crystal; space group; system; theory; remark; result
Co(0001)–SiO2(101) (α-cristobalite type) interface; -; -; ML-r2SCAN+rVV10 with HSE06 band edges; -; electron injection barrier 3.91 eV
hexagonal Ru(0001) with a monoclinic ScAl3N4(010) [wurtzite (11-20)] overlayer; -; -; ML-r2SCAN+rVV10; this method failed a lab check; interface separation energy 2.79 J/m^2
In18Ge30Se52 glass (at.%); -; -; ML-r²SCAN; a learned potential made the glass; DC dielectric constant 22.6
bilayer CaCl2(H2O)2; -; -; ML-r2SCAN+rVV10; this method failed a lab check; separation work 0.410 J/m^2
Al2Zn2O5 on AlGaAs2; -; -; ML-r2SCAN with hybrid band edges; "a learned potential made the glass; this method failed a lab check"; conduction band offset (insulator relative to the semiconductor) -0.01 eV
Co68Ta12Si9P11 glass (at.%); -; -; ML-r²SCAN; "a learned potential made the glass; the modulus is about 15% above a fully relaxed glass's"; modulus of elasticity in tension 179 GPa
HfTi3PtB7; P-3m1; -; ML-r²SCAN; -; ħω_p 3.31 eV
Y2FeB10; Pbam; neutral B vacancy (VB), B-rich; ML-r²SCAN; -; E_form 2.17 eV
(10-10) Zr3GeN2 surface; P6_3/mmc; -; an ML model of the study of adsorption in HSE06 (starting from r2SCAN's structures); -; ΔE_ads(OH) at the HSE06 level -1.54 eV
(1 3 1) ThFe2AlC surface; Cmcm; -; ML-r²SCAN; -; specific surface energy 1.76 J/m^2
(2 1 0) RhPdIn2 surface; Fm-3m; -; ML-RPBE; -; RPBE ΔE_ads(*C) 3.40 eV
IrO2/Si(110) metal-semiconductor junction, with P segregated at the interface; -; -; ML-r2SCAN with HSE06 band edges; this method failed a lab check; electron injection barrier 0.42 eV